1. BaSr4Mg3Si3Ge3 [P4/nmm]: ML-r2SCAN meta-GGA B$_{0}$ 44.6 GPa
2. SrAuAs$_{4}$ [#63]: ML-r2SCAN meta-GGA B$_{0}$ 61 GPa
3. In$_{3}$Co$_{4}$Pb$_{2}$ [#62]: ML-r2SCAN meta-GGA B$_{0}$ 74 GPa
4. Rb$_{3}$La(BO$_{3}$)$_{2}$ [#164]: ML-r2SCAN+rVV10 B$_{0}$ 54 GPa
5. NaMg$_{12}$Ni$_{4}$TcO$_{18}$ [#143]: ML-r2SCAN+U B$_{0}$ 170 GPa
6. LuGaN2 [R-3c]: ML-r2SCAN meta-GGA B$_{0}$ 179 GPa
7. PH$_{4}$Cd$_{2}$ReF$_{4}$ [#59]: ML-r2SCAN meta-GGA B$_{0}$ 60 GPa
8. Sr$_{3}$Li$_{5}$La$_{3}$Pt$_{5}$ [#156]: ML-r2SCAN+rVV10 B$_{0}$ 42.8 GPa
9. Lu$_{2}$Zr$_{2}$Zn$_{2}$O [#139]: ML-r2SCAN meta-GGA B$_{0}$ 102 GPa
10. Hf$_{3}$GeCu$_{2}$ [#164]: ML-r2SCAN meta-GGA B$_{0}$ 139 GPa
11. BaLa$_{2}$GeS$_{2}$ [#147]: ML-r2SCAN+rVV10 B$_{0}$ 57 GPa
12. CaScSi2 [Amm2]: ML-r2SCAN meta-GGA B$_{0}$ 76 GPa
13. Er$_{2}$Pt$_{2}$O$_{7}$ [#92]: ML-r2SCAN meta-GGA B$_{0}$ 200 GPa
14. RbCuPbCl$_{4}$ [#62]: ML-DFT-LDA B$_{0}$ 27.2 GPa
15. ordered TiAuSb$_{0.5}$As$_{0.5}$ [#189]: ML-r2SCAN meta-GGA B$_{0}$ 116 GPa
16. Ba$_{3}$YZr$_{2}$O$_{9}$ [#164]: ML-DFT (PBEsol) B$_{0}$ 140 GPa
17. TaOI$_{2}$H [#12]: ML-r2SCAN+rVV10 B$_{0}$ 26.8 GPa
18. InFe$_{4}$B$_{2}$Pt$_{2}$ [#47]: ML-r2SCAN meta-GGA B$_{0}$ 177 GPa
19. BaW$_{4}$O$_{12}$ [#229]: ML-r2SCAN+U B$_{0}$ 244 GPa
20. LuMn$_{3}$CoTi$_{12}$ [#148]: ML-r2SCAN meta-GGA B$_{0}$ 102 GPa
21. Cr$_{2}$C [#162]: ML-r2SCAN meta-GGA B$_{0}$ 164 GPa
22. Hf$_{3}$W$_{5}$Se$_{10}$Cl$_{6}$F$_{6}$ [#38]: ML-r2SCAN+rVV10 B$_{0}$ 35.5 GPa
23. Cs$_{3}$Sb$_{2}$I$_{6}$Br$_{3}$ [#164]: ML-r2SCAN+rVV10 B$_{0}$ 13.9 GPa
24. YPtGeSi [Cmcm]: ML-r2SCAN meta-GGA B$_{0}$ 124 GPa